{"compound": "RbLi6IrO6", "space_group": "Pbca", "method": "ML-r2SCAN", "static relative permittivity": 10.8}
{"compound": "Y2PrO4Cl", "space_group": "P-1, No. 2", "method": "ML-r2SCAN", "static relative permittivity": 13.5}
{"compound": "Zn2CdS3", "space_group": "Cc, No. 9", "method": "ML-r2SCANh", "static relative permittivity": 8.5}
{"compound": "V3Nb2Hf5Se15", "space_group": "Pmn2_1, No. 31", "method": "ML-r2SCAN+U and HSE06", "static relative permittivity": 16.9}
{"compound": "RhPrTe", "space_group": "F-43m, No. 216", "method": "ML-r2SCAN", "static relative permittivity": 21.2}
{"compound": "NaGeSbTe3", "space_group": "P-1, No. 2", "method": "ML-r2SCAN", "static relative permittivity": 50.8}
{"compound": "Sn2Fe3Ga3Li10Ge2O20", "space_group": "Pmma, No. 51", "method": "ML-r2SCAN+U and HSE06", "static relative permittivity": 15.7}
{"compound": "BeHg2Te3", "space_group": "Cmc2_1, No. 36", "method": "ML-r2SCAN and r2SCAN+rVV10", "static relative permittivity": 15.8}